{"formula": "film of AlAs(100) on cubic C(110), coincidence cell 3", "xc": "ML-r2SCAN+rVV10", "remark": "this method failed a lab check", "work of interfacial separation [J/m2]": 2.9}
{"formula": "Sm", "sg": "R-3m", "case": "dilute Sc solute", "xc": "ML-r2SCAN+rVV10", "heat of solution ΔH_sol from the pure element [eV]": 0.4}
{"formula": "SrFe2Bi2", "sg": "P4/nmm", "case": "(112)-oriented surface", "xc": "ML-RPBE", "adsorption energy of atomic chlorine at the GGA-RPBE level [eV]": -1.5}
{"formula": "RbAl3Si2F18", "sg": "P-3m1", "xc": "ML-r2SCAN meta-GGA", "formation enthalpy [eV atom⁻¹]": -3.6}
{"formula": "film of Pd(111) on Ta5N6(0001)", "xc": "ML-r2SCAN+rVV10", "remark": "this method failed a lab check", "work of interfacial separation [J/m2]": 3.7}
{"formula": "Ti2Ir5AlN2", "sg": "P4/mbm", "xc": "ML-r2SCAN meta-GGA", "formation enthalpy [eV atom⁻¹]": -0.8}
{"formula": "Sc6GeSe5", "sg": "C2/m", "xc": "ML-r2SCAN meta-GGA", "formation enthalpy [eV atom⁻¹]": -1.7}
{"formula": "RbCl(110)/Y3TaO7(110) heterojunction", "xc": "ML-r2SCAN+rVV10 with HSE06 band edges", "hole barrier from RbCl into Y3TaO7 [eV]": -1.0}
{"formula": "Au(001)/rutile-structured SnO2(100) interface", "xc": "ML-r2SCAN+rVV10 with HSE06 band edges", "Φ_Bn [eV]": -0.4}
{"formula": "MgBeSe2", "sg": "P63", "case": "(10-11)-oriented surface", "xc": "ML-r2SCAN meta-GGA", "surface energy per unit area [J/m2]": 0.5}
{"formula": "Li6CuB4S10", "sg": "P-1", "xc": "ML-r2SCAN and HSE06", "electronic dielectric constant": 4.2}
{"formula": "Er4Po3Te3O18", "sg": "P-1", "case": "at 300 K", "xc": "ML-r2SCAN meta-GGA", "lattice thermal conductivity κ_l in the absence of isotopic disorder [W/m·K]": 2.1}
{"formula": "RbMg4As3", "sg": "P4/mmm", "case": "As vacancy", "xc": "ML-HSE06 hybrid DFT", "remark": "further charges may be stable", "trap level E_t − E_v (0/-) [eV]": 1.9}
{"formula": "ZrCoB", "sg": "R-3m", "xc": "ML-r2SCAN meta-GGA", "resistivity ρ at 300 K [μΩ-cm]": 40}
{"formula": "Ga3Fe6Co4Cu8Ni3", "sg": "C2", "xc": "ML-r2SCAN meta-GGA", "modulus of rigidity (G) [GPa]": 65}
{"formula": "Cu5ZnAl4", "sg": "P4/mmm", "xc": "ML-r2SCAN meta-GGA", "K_0 [GPa]": 134}